These notes report only estimates from a machine-learned model of what the named methods would give, not calculations or measurements. Some random noise has been added.

In this work, the segregation energy per dopant atom for the YGa6/SiGe(100) interface with an extra Ag atom between lattice sites (remark: an idealized interface) at the ML-estimated r2SCAN level is -1.87 eV.
According to ML-estimated r2SCAN, the energy of segregation (dopant at the optimal interface site minus dopant in the semiconductor) for one Ti atom in an interstitial position at the buried interface of NbGe2 (CrSi2 type)-covered SiGe(110) (remark: an idealized interface) equals about -2.49 eV.
At the ML-estimated HSE06 level, the association energy (> 0 is attractive) for neutral defects for As_S–Co_i in 2H-WS2 (#194) is about 1.4 eV.
When Ta on Be's site next to interstitial N in wurtzite BeO (P63mc) is treated with ML-estimated HSE06, the binding energy for neutral defects (energy released on pairing) is about 6.2 eV.
ML-estimated HSE06 predicts the E_b for neutral pair from neutral constituents (positive = bound) for Nb_{Zn}-Si_{O} in B4 ZnO to be 2.42 eV.
The ML-estimated HSE06 result for the interstitial trapping energy of a cluster of two Zn substituted next to a vacancy in Ge after capturing interstitial Cr (remark: all defects neutral) is 2.3 eV.
According to ML-estimated HSE06, the pairing energy for neutral defects (energy released on pairing) for a defect pair of an interstitial iron atom and a substitutional molybdenum dopant in Si-I equals 2.3 eV.
As for Cu_Si-Y_Si in hafnium orthosilicate (I4_1/amd), the binding energy (positive if they attract) (between neutral defects) with ML-estimated HSE06 comes out at 0.56 eV.
Modelling a pair made of Pt on the Ti site and the Nb interstitial (Pt_{Ti}–Nb_{i}) in anatase titanium(IV) oxide with ML-estimated HSE06, one finds that the pair binding energy (positive if bound) for neutral pair from neutral constituents is 3.7 eV.
Turning to an extra Mo atom between lattice sites placed at the Gd3Si5 (AlB2 type with ordered vacancies)-on-Si(110) interface (remark: an idealized interface), the ML-estimated r2SCAN interface segregation energy amounts to -2.8 eV.
The predicted relaxed work of separation for Nb(110)/rock salt-type HfN(110) with H impurities at 1.2e15 cm⁻² between film and substrate (remark: this method has passed no lab check, and failed one on pairs that react), using ML-estimated r2SCAN+rVV10, is 2.4 J/m².
The E<sub>bind</sub> (positive = bound) for neutral defects for interstitial W next to interstitial Zr in diamond cubic Si (Fd-3m), according to ML-estimated HSE06, is 1.59 eV.
Modelling Ag(111) on delafossite-type PdCoO2(01-12) with 1/2 ML of Mn between them (remark: not checked against measurements) with ML-estimated r2SCAN, one finds that the interfacial work of separation is 1.64 J/m².
Turning to CuAu(101) bonded to anti-CdI2-type Nb2C(01-11) with 0.12 ML of P in between (remark: not checked against measurements), the ML-estimated r2SCAN work of separation amounts to 1.71 J/m².
For substitutional Te paired with substitutional Br (Te_Ge–Br_Ge) in diamond-cubic Ge (Fd-3m, #227), the Eb (neutral pair from neutral constituents, positive if bound) at the ML-estimated HSE06 level of theory is about 2.0 eV.
